Crystal & Symmetry & Method & Remark & Result \\
\hline
β-Al$_{1.25}$Ga$_{0.75}$O$_3$–β-Ga$_2$O$_3$ heterointerface, (001) orientation, at the in-plane lattice constant of β-AlIn$_{0.5}$Ga$_{0.5}$O$_3$ & - & an ML model of a dielectric-dependent hybrid+SOC & this method failed a lab check & conduction band offset (β-Ga$_2$O$_3$ relative to β-Al$_{1.25}$Ga$_{0.75}$O$_3$) -1.1 eV \\
K$_4$Os$_2$OCl$_{10}$ & No. 139 & ML-r2SCAN+rVV10 & - & valence-band hole effective mass 2.4 m_e \\
Sc$_2$O$_2$S(0001) with a K$_2$O(110) overlayer & - & ML-r2SCAN+rVV10 with HSE06 band edges & - & valence band offset (K$_2$O relative to Sc$_2$O$_2$S) -0.1 eV \\
Nb$_3$WV$_8$ & No. 156 & ML-DFT (r2SCAN) & - & estimated band gap 0.0 eV \\